Output of a DFT surrogate (not calculations)

ML-DFT (r2SCAN) predicts that KMn2VO4 (space group Ama2) has an ionic permittivity of 7.5.
ML-r2SCAN+rVV10 gives a cubic PtP2(110)/tetragonal SrWO4(101) junction a shortest distance across of 1.81 Å.
ML-DFT (r2SCAN) predicts that tetragonal Sc5TiIn4 (space group P4/mmm, no. 123) has a reflectance (633 nm) of 49.1 %.
ML-DFT (r2SCAN) predicts that Ag3F8 (space group P21/c) (at 300 K) has a heat capacity weighted anharmonic linewidth percent of frequency of 4.35.